Estimates, from a fitted model

# ML-estimated band gap [electron volts]; ML-estimated Debye temperature [K]; ML-estimated thermal conductivity [W/(m K)]; ML-estimated Vickers hardness [GPa]
BaCu₂Ge₀.₉₃Sn₀.₀₇Se₄, 1.9, 232, 0.78, 2.5
LiAlCl3.8I0.2, 6.5, 193, 0.91, 0.9
rhombohedral CoFe(BiO₃)₂ (R3c), 2.1, 295, 2.66, 5.3
RbHg0.4Sn1.6Br5, 2.7, 125, 0.309, 0.56
Be₂SnGeP₄, 1.7, 482, 20.9, 9
Na₂TeSeO₆, 4.0, 331, 1.55, 2.1
EuIn₂Ge₄Os₄, 0.20, 275, 3.45, 7.0
AsCrO₄, 3.2, 542, 8.7, 11
HZn₂AuI₂O₃, 2.6, 169, 1.41, 1.9
PdGeSe2.85S0.15 (C2/m), 1.5, 174, 3.44, 1.6
orthorhombic AgScGeO₄ (Imma), 3.4, 398, 2.59, 7.2
CeGd₁₂Ga₃Sb₃S₂₉, 2.2, 268, 0.78, 3.3
H8NiBr2O4, 4.1, 293, 1.80, 1.1
B₀.₈Ga₀.₂N, 5.5, 1094, 28.5, 30
Cd2Hg2MgTe5 (I-4m2), 0.9, 148, 0.77, 0.78
Cd₂Br₂O₇, 4.8, 255, 1.62, 2.2